Surrogate-model predictions

- In0.5Ga0.5As, with In and Ga in alternate (001) planes (the real alloy is mostly random), first-neighbour pair formed by an empty In lattice site and the Sb_In substitutional defect: ML-HSE06 binding energy, neutral complex from neutral partners 1.94 eV
- monoclinic ZrO2, tellurium atom occupying an oxygen site beside tantalum on the zirconium site: estimated HSE06 pair binding energy at total charge 0 0.46 eV
- argutite (GeO2), substitutional Ga on the Ge sublattice next to a Na_Ge substitution: ML-predicted HSE06 binding energy of the pair in charge state -1 0.41 eV
- 2H-WSe2 (space group P63/mmc), S in place of one Se atom next to Ta at a W site: estimated HSE06 binding energy with the Fermi level at the conduction band's bottom 0.02 eV
- β-Si3N4, C_Si-Mg_Si pair: estimated HSE06 fixed-charge binding energy for C_Si(0) + Mg_Si(0) → C_Si–Mg_Si(0) 1.6 eV
- zinc-blende AlAs, interstitial Cu next to interstitial Cu: ML-predicted HSE06 complex binding energy for total charge +2 -0.14 eV
- diamond-cubic Ge, Au replacing a Ge atom paired with an extra, interstitial Fe atom: estimated HSE06 binding energy of the neutral pair 1.19 eV
- wurtzite AlN (space group P63mc), nearest-neighbour pair of the C_Al substitutional defect and Ga occupying one Al site: ML-estimated HSE06 binding energy at E_F = mid-gap 0.04 eV
- polar orthorhombic HfO2, missing oxygen atom beside lithium in place of one hafnium atom: surrogate HSE06 Fermi-level-dependent binding energy at mid-gap 2.41 eV
- wurtzite ZnO, complex of Nb substituting for Zn and a single Al atom replacing Zn at nearest-neighbour separation: ML-predicted HSE06 binding energy, neutral complex from neutral partners -0.5 eV
- wurtzite GaN, substitutional Fe on the Ga site immediately neighbouring substitutional La on the Ga site: ML-estimated HSE06 fixed-charge binding energy for Fe_Ga(0) + La_Ga(0) → Fe_Ga–La_Ga(0) 0.13 eV
- 3C-SiC, O substituting for Si next to a Zn atom occupying a C site: ML-HSE06 pair binding energy (O_Si(+2) + Zn_C(0) → O_Si–Zn_C(+2)) 2.89 eV